ML estimates for possibly hypothetical materials:

Formula & Symmetry & Functional & Fröhlich α (electrons) \\
\hline
AgS$_2$ & P2$_1$/c & ML-r2SCAN+rVV10 and r2SCAN & 0.47 \\
cesium zirconium iodide & Fm$\bar{3}$m & ML-r2SCAN+rVV10 and r2SCAN & 4.2 \\
barium disilicate & Cmce & ML-r²SCAN & 2.44 \\
Zr$_{31}$BiO$_{64}$ & Amm2 & ML-r²SCAN & 4.2 \\